formula, space group, theory, hole mass (along c) [m_e]
Mg3W2H18, P-3, ML-r2SCAN, 2.53
ordered Cs0.5Na0.5ZnBr3, #15, ML-r²SCAN+rVV10, 3.4
GeI6Pb2, #164, ML-r²SCAN+rVV10, 2.04
GaO8Se2Tl, #164, ML-r2SCAN, 6.9
BiOSe, P-4m2, ML-r²SCAN+rVV10, 1.71
ordered In0.5Ga0.5PSe4, #16, ML-r²SCAN+rVV10, 2.15
sodium potassium tin fluoride (NaKSnF6), #163, ML-r2SCAN, 32
aluminum zirconium oxide (Al2ZrO5), #63, ML-r2SCAN, 1.09
ScBO3 (scandium borate), #167, ML-r2SCAN, 3.1
Cd3SSn4Te7, #186, ML-r²SCAN+rVV10, 1.17
lithium magnesium tin sulfide (Li2MgSnS4), #31, ML-r2SCAN, 2.63
AgLaSSe2Sr, #63, ML-r2SCAN, 1.42